{"compound": "SnAsH", "space_group": "P3m1, #156", "method": "an ML model of an independent-particle absorption spectrum (r²SCAN+rVV10, shifted to HSE06's gap)", "birefringence at 589 nm": 0.77}
{"compound": "Cu5In3Co", "space_group": "I4/mcm, #140", "method": "ML-DFT (r2SCAN)", "longitudinal sound speed [km/s]": 4.22}
{"compound": "TaSbO2I4", "space_group": "P1, #1", "method": "ML-r²SCAN+rVV10", "predicted least direct gap [eV]": 1.46}
{"compound": "Rb4HfBeSiO7", "space_group": "P-1, #2", "method": "ML-r²SCAN shifted to the HSE06 gap", "Abbe number": 54.4}
{"compound": "CdCuI4O12", "space_group": "Pccn, #56", "method": "ML-DFT (r2SCAN)", "electron density of states mass [m_e]": 10.6}
{"compound": "NaPaN2", "space_group": "I41/amd, #141", "method": "ML-DFT (r2SCAN)", "predicted least direct gap with spin-orbit coupling [eV]": 1.91}
{"compound": "LaYO3(100)/MoSe2(0001) interface", "method": "ML-r²SCAN+rVV10", "interface dipole [eV]": -0.20}
{"compound": "ScTi2TaO8", "space_group": "I-4m2, #119", "method": "ML-r²SCAN shifted to the HSE06 gap", "onset of direct absorption at 1 per μm [eV]": 4.32}